V_{Si} in Cu4O6Si (space group C222) (growth conditions most conducive to defect formation) was studied in ML-r2SCAN with HSE06 band edges (remark: further charges may be stable), where its E_form (E_F at midgap) equals 4.56 eV.
Within ML-r2SCAN+rVV10 with HSE06 band edges, trirutile MgSb2O6(100) on top of tetragonal K2PdCl4(001) is found to have an E_v(MgSb2O6) - E_v(K2PdCl4) of -2.91 eV.
Fe53Pd4RhSi4Sr3(211) surface (space group Amm2) was studied in ML-r2SCAN, where its work function equals 3.75 eV.
Bi4In16SnZn (space group C2/m) was studied in ML-r2SCAN, where its estimated energy gap equals 0.00 eV.
Within ML-r2SCAN, LiV (space group Immm) is found to have an intrinsic resistivity at 300 K of 38.7 μΩ cm.
amorphous Ti2Tb2O7 on monolayer WSe2 was studied in ML-r2SCAN with hybrid band edges (remark: a learned potential made the glass; this method failed a lab check; 4f levels left out), where its conduction band offset (Ti2Tb2O7 relative to WSe2) equals 1.36 eV.
B2O6TiZn (space group R-3) was studied in ML-r2SCAN, where its shear modulus G equals 84 GPa.
Within ML-r2SCAN on a learned potential's paths, Mg vacancy diffusion in HgMg2P3Ru3S12 (space group Fdd2) (ion charge: 2, path: the easiest) is found to have a migration energy of 1.28 eV.